Machine-learning estimates (not simulated directly).

| Formula | Space group | Functional | Remark | κ$_{ph}$,min [W m-1 K-1] |
|---|---|---|---|---|
| TbNiAl | P4/nmm | ML-DFT-r2SCAN | probably metallic, and in good metals electrons carry most of the heat | 0.65 |
| Ca2Pt6Al | P-3m1 | ML-DFT-r2SCAN | probably metallic, and in good metals electrons carry most of the heat | 0.63 |
| Mg2MnTeS6 | R3 | ML-r²SCAN+U | - | 0.9 |
| Ru$_{5}$MnAl$_{6}$ | Immm | ML-DFT-r2SCAN | probably metallic, and in good metals electrons carry most of the heat | 1.5 |
| LaPdVSi$_{2}$ | I-4m2 | ML-DFT-r2SCAN | probably metallic, and in good metals electrons carry most of the heat | 1.0 |
| Y$_{4}$CuPd$_{3}$ | Cmmm | ML-DFT-r2SCAN | probably metallic, and in good metals electrons carry most of the heat | 0.60 |
| ScNbO$_{4}$ | C2/c | ML-DFT-r2SCAN | - | 1.5 |
| NbPt$_{6}$Ni | P4/mmm | ML-DFT-r2SCAN | probably metallic, and in good metals electrons carry most of the heat | 0.83 |
| C$_{12}$H$_{10}$PF$_{3}$N$_{2}$ | P-1 | ML-r²SCAN+rVV10 | - | 0.9 |
| Sc$_{4}$CuS$_{3}$ | Cm | ML-DFT-r2SCAN | probably metallic, and in good metals electrons carry most of the heat | 1.1 |
| Ru4IrTi5 | P4/mmm | ML-DFT-r2SCAN | probably metallic, and in good metals electrons carry most of the heat | 1.3 |
| La$_{6}$BiS$_{5}$ | C2/m | ML-r²SCAN+rVV10 | probably metallic, and in good metals electrons carry most of the heat | 0.60 |